Approximate values from a learned model (not calculations):

* Al(001) coating on Ti-terminated Ti₅Si₃(0001) (Mn5Si3 type): ML-r2SCAN+rVV10 (remark: this method failed a lab check) ideal work of separation (W_sep) 2.85 J m-2
* Ni(001) on K-ended KMgF3(001) (cubic perovskite structure): ML-r2SCAN+rVV10 (remark: this method failed a lab check) ideal work of separation (W_sep) 0.34 J m-2
* Re(0001) coating on B-terminated AlB₂(0001) (aluminium diboride type): ML-r2SCAN+rVV10 (remark: this method failed a lab check) ideal work of separation (W_sep) 4.69 J m-2
* Fe(110) coating on Hf-terminated HfB₂(0001) (aluminium diboride type): ML-r2SCAN+rVV10 (remark: this method failed a lab check) ideal work of separation (W_sep) 4.84 J m-2
* NiAl(110) coating on LaPO₄(001) (monazite type): ML-r2SCAN+rVV10 (remark: this method failed a lab check) ideal work of separation (W_sep) 0.72 J m-2
* Co(0001) on Nb2C(01−11) (anti-CdI2 structure): ML-r2SCAN+rVV10 (remark: this method failed a lab check) ideal work of separation (W_sep) 3.97 J m-2
* Mg(0001) on In2O3(110) (bixbyite structure): ML-r2SCAN+rVV10 (remark: this method failed a lab check) ideal work of separation (W_sep) 2.02 J m-2
* Rh(001) on V2C(111) (ζ-Fe2N structure): ML-r2SCAN+rVV10 (remark: this method failed a lab check) ideal work of separation (W_sep) 4.91 J m-2
* CuPd(110) coating on LaAlO₃(112̄0) (rhombohedral perovskite type): ML-r2SCAN+rVV10 (remark: this method failed a lab check) ideal work of separation (W_sep) 1.37 J m-2
* Li(110) coating on SrF₂(110) (fluorite type): ML-r2SCAN+rVV10 (remark: this method failed a lab check) ideal work of separation (W_sep) 0.65 J m-2
* TiN(001) coating on Mg-terminated MgB₂(0001) (aluminium diboride type): ML-r2SCAN+rVV10 (remark: this method failed a lab check) ideal work of separation (W_sep) 1.53 J m-2
* Al3Sc(111) on KCl(110) (rock salt structure): ML-r2SCAN+rVV10 (remark: this method failed a lab check) ideal work of separation (W_sep) 0.38 J m-2
* Mg(0001) coating on TiC(001) (rock salt type): ML-r2SCAN+rVV10 (remark: this method failed a lab check) ideal work of separation (W_sep) 1.71 J m-2
* Ni(001) coating on Ca-terminated CaTiO₃(010) (orthorhombic perovskite type): ML-r2SCAN+rVV10 (remark: this method failed a lab check) ideal work of separation (W_sep) 1.40 J m-2
* Ag(111) on Hf-ended HfB2(0001) (aluminium diboride structure): ML-r2SCAN+rVV10 (remark: this method failed a lab check) ideal work of separation (W_sep) 3.31 J m-2
* Os(0001) coating on BaWO₄(101) (scheelite type): ML-r2SCAN+rVV10 (remark: this method failed a lab check) ideal work of separation (W_sep) 0.58 J m-2